Surrogate-model predictions

Crystal	Theory	Remark	Result
MAX-phase Zr2InN (0001) on top of tetragonal WSi2 (101)	ML-estimated r²SCAN+rVV10	-	separation work 4.22 J/m^2
AgMg (110)/TaN-terminated ε-TaN-structured TaN (11−21)	ML-estimated r²SCAN+rVV10	this method has passed no lab check, and failed one on pairs that react	ideal work of separation (W_sep) 2.16 J/m^2
hexagonal GaS (0001) on top of cubic C (100)	ML-estimated r²SCAN+rVV10	-	separation work 0.72 J/m^2
hexagonal Ho (10-10) on top of trigonal SrMg2N2 (10-11)	ML-estimated r²SCAN+rVV10	this method failed a lab check: work of separation	separation work 1.56 J/m^2
P63/mmc Be(0001) on F-43m ZnTe(100)	ML-estimated r²SCAN+rVV10	this method failed a lab check: work of separation	separation work 0.82 J/m^2
rhombohedral PdCoO2 (0001) on top of trigonal Co2AlSi2 (0001)	ML-estimated r²SCAN+rVV10	-	separation work 5.05 J/m^2
fcc Cu (100) on top of trigonal TiTe2 (0001)	ML-estimated r²SCAN+rVV10	-	separation work 1.28 J/m^2
rhombohedral Ca2PI (0001) on top of cubic FeSi (100)	ML-estimated r²SCAN+rVV10	-	separation work 0.51 J/m^2